Neural-network predictions for known or invented materials (not simulated directly)

When potassium in palladium at 550 K is calculated with ML-r2SCAN, the free energy of segregation to grain boundaries is -0.98 eV.

When Sr3CdCu6HgSe8 (P-1, no. 2) is calculated with ML-r²SCAN+rVV10, the hole mass is 1.07 m_e.

We ran ML-r²SCAN+rVV10 on bilayer MgSiSe3 (remark: this method failed a lab check) and found that its work of separation is 0.231 J/m².

When the (3-1-21) surface plane of BaUZrS6 (barium uranium zirconium sulfide) (P-31c, no. 163) is calculated with ML-r2SCAN, the ionization energy is 6.01 eV.

When Na5BaO4 (Pmn21) (at 300 K) is calculated with ML-r²SCAN+U, the isotopically pure lattice thermal conductivity is 1.70 W/(m K).

We ran ML-r2SCAN on Pd5Pt6Al intermetallic (Pm, no. 6) and found that its formation energy is -0.25 eV per atom.

We ran ML-r²SCAN+rVV10 with HSE06 band edges on Ca on Ho's site in CsHoCdTe3 (Cmcm) (remark: further charges may be stable; 4f levels left out) and found that its transition level above valence band (+1/0) is 0.08 eV.

We ran ML-r²SCAN+rVV10 on ordered Li3Be2Zn0.5Cd0.5As3 (Pnma, no. 62) and found that its electron effective mass is 0.51 electron masses.

When the (001) surface of AcRuSi (P4/nmm) is calculated with ML-r²SCAN+rVV10, the work function is 2.47 eV.

When IrPt on an a-SiO2 substrate is calculated with ML-r2SCAN (remark: a learned potential made the glass), the unrelaxed work of separation is 0.39 J/m².

When crystalline NbScN2 on amorphous SiO2 is calculated with ML-r2SCAN (remark: a learned potential made the glass), the unrelaxed work of separation is 1.10 J/m².

We ran ML-r²SCAN+rVV10 on C15H12N4OS (P-1, no. 2) (absolute temperature 300 K) and found that its isotopically pure lattice thermal conductivity is 1.70 W/(m K).

We ran an ML model of the study of a defect (r²SCAN, against HSE06's band edges, with one trapped carrier's self-interaction removed) on a hydrogen interstitial in Ga2O3 (gallium oxide) (R-3c, no. 167) (remark: further charges may be stable) and found that its defect's formation energy in mid-gap, under the growth that favours it is 0.53 eV.

We ran ML-r2SCAN on largely disordered Ir3Ti on an a-HfO2 substrate (remark: a learned potential made the glass; this method failed a lab check) and found that its effective work function is 4.50 eV.

When TaOBr3 (P-421m, no. 113) is calculated with ML-r²SCAN and r²SCAN+rVV10, the electronic permittivity is 4.33.

We ran ML-r2SCAN on CaReBr6 (calcium rhenium bromide) (R-3, no. 148) and found that its estimated band gap is 1.70 eV.

We ran ML-r2SCAN on Sr2Nb2O7 (strontium niobium oxide) (C2/m, no. 12) and found that its electron effective mass is 2.57 electron masses.

When the (11-20) surface plane of LaIr5 intermetallic (P6/mmm, no. 191) is calculated with an ML model of the study of adsorption in HSE06 (starting from r²SCAN's structures), the adsorption energy of H by HSE06 is -1.01 eV.

We ran ML-r²SCAN with HSE06 band edges on I on Se's site in PtGeSe (Pca21) (remark: further charges may be stable) and found that its transition level above valence band (+1/0) is 0.85 eV.

When AgH2P3O9 (P-1, no. 2) is calculated with ML-r2SCAN, the electron effective mass is 0.59 electron masses.

We ran ML-r2SCAN on a neutral oxygen vacancy defect in PdTi15O32 (palladium titanium oxide) (P-4m2, no. 115) (O-rich limit) and found that its formation energy is 1.18 eV.

We ran ML-r²SCAN and r²SCAN+rVV10 on Ca9Sm8Sn3Te24 (calcium samarium tin telluride) (P213, no. 198) and found that its static dielectric constant is 23.2.

We ran ML-r2SCAN on Sr3Ga intermetallic (P63/m, no. 176) and found that its shear modulus is 9.6 GPa.

When BaMg3Hg2 intermetallic (C2/m, no. 12) is calculated with ML-r2SCAN, the phonon-limited resistivity at 300 K is 44.6 μΩ cm.